Estimates from a network trained on simulations for known or invented materials (not simulated directly).

ML-r2SCAN predicts that V12PtSn3 [Pmmm] has a predicted bandgap energy of 0.0 eV.